- CdAl<sub>2</sub>O(BO<sub>3</sub>)<sub>2</sub> [R32, #155]: ML-r2SCAN E<sub>g</sub> (r2SCAN, no SOC) 4.18 eV
- HgSO3 [P21/c]: ML-r2SCAN E<sub>g</sub> (r2SCAN, no SOC) 3.32 eV
- YAgOS [R-3m]: ML-r2SCAN E<sub>g</sub> (r2SCAN, no SOC) 1.71 eV
- Nb2CrO10 [P21212]: ML-r2SCAN E<sub>g</sub> (r2SCAN, no SOC) 1.53 eV
- C<sub>16</sub>H<sub>24</sub>MgN<sub>2</sub>O<sub>8</sub> [P-1, #2]: ML-r2SCAN E<sub>g</sub> (r2SCAN, no SOC) 3.50 eV
- thallium protactinium chloride TlPaCl<sub>6</sub> [C2/c, #15]: ML-r2SCAN E<sub>g</sub> (r2SCAN, no SOC) 2.64 eV
- Rb<sub>7</sub>Na<sub>3</sub>ThRh<sub>9</sub>F<sub>41</sub> [Cm, #8]: ML-r2SCAN E<sub>g</sub> (r2SCAN, no SOC) 0.99 eV
- lithium sodium thallium bromide LiNa<sub>2</sub>TlBr<sub>4</sub> [P2/m, #10]: ML-r2SCAN E<sub>g</sub> (r2SCAN, no SOC) 3.55 eV
- Be<sub>6</sub>GeO<sub>8</sub> [Fm-3m, #225]: ML-r2SCAN E<sub>g</sub> (r2SCAN, no SOC) 5.82 eV
- KV<sub>2</sub>AtO<sub>8</sub> [C2/m, #12]: ML-r2SCAN E<sub>g</sub> (r2SCAN, no SOC) 2.22 eV
- RaCd(SeO<sub>4</sub>)<sub>2</sub> [C2/m, #12]: ML-r2SCAN E<sub>g</sub> (r2SCAN, no SOC) 3.73 eV
- C<sub>6</sub>H<sub>4</sub>SrNO<sub>5</sub>P [P2<sub>1</sub>/c, #14]: ML-r2SCAN E<sub>g</sub> (r2SCAN, no SOC) 3.29 eV
- TlScSeS [R3m, #160]: ML-r2SCAN E<sub>g</sub> (r2SCAN, no SOC) 0.91 eV
- NaAl2PN4 [I-42m]: ML-r2SCAN E<sub>g</sub> (r2SCAN, no SOC) 3.77 eV
- Hg<sub>2</sub>AsF [C2, #5]: ML-r2SCAN E<sub>g</sub> (r2SCAN, no SOC) 0.79 eV
- Tl<sub>2</sub>PbP<sub>4</sub>O<sub>12</sub> [Cm, #8]: ML-r2SCAN E<sub>g</sub> (r2SCAN, no SOC) 4.75 eV
- Na<sub>2</sub>Sr<sub>2</sub>B<sub>10</sub>O<sub>17</sub>(OH)<sub>2</sub> [C2, #5]: ML-r2SCAN E<sub>g</sub> (r2SCAN, no SOC) 5.66 eV
- KRb2AlTe3 [#12]: ML-r2SCAN E<sub>g</sub> (r2SCAN, no SOC) 2.50 eV
- Cs3Li2CeCl9 [#20]: ML-r2SCAN E<sub>g</sub> (r2SCAN, no SOC) 1.48 eV
- RbScSnS3 [Pnma]: ML-r2SCAN E<sub>g</sub> (r2SCAN, no SOC) 1.56 eV
- CsK<sub>3</sub>Rb<sub>4</sub>Sn<sub>4</sub>Po<sub>12</sub> [Amm2, #38]: ML-r2SCAN E<sub>g</sub> (r2SCAN, no SOC) 0.81 eV
- Rb3KTl2H6 [P-3m1]: ML-r2SCAN E<sub>g</sub> (r2SCAN, no SOC) 2.06 eV
- potassium holmium lanthanum oxide K<sub>3</sub>Ho<sub>2</sub>LaO<sub>6</sub> [C2/m, #12]: ML-r2SCAN (remark: 4f levels left out) E<sub>g</sub> (r2SCAN, no SOC) 4.44 eV
- SrZr<sub>4</sub>(PO<sub>4</sub>)<sub>6</sub> [R-3, #148]: ML-r2SCAN E<sub>g</sub> (r2SCAN, no SOC) 5.22 eV